Estimated by a model fitted to DFT

{"formula": "HfZrO4", "sg": "Pc", "case": "complex formed by an Ag dopant on a Hf site and an In dopant on a Zr site, an ordered alloy", "xc": "ML-predicted HSE06", "Eb (positive = bound) for neutral pair from neutral constituents [eV]": 0.75}
{"formula": "rhombohedral LaAlO3", "sg": "R-3c", "case": "Ba on La's site next to S on O's site", "xc": "ML-estimated HSE06", "Eb (positive = bound) for (Ba_La-S_O) (q = -1) formed from Ba_La (q = -1) + S_O (q = 0) [eV]": 0.09}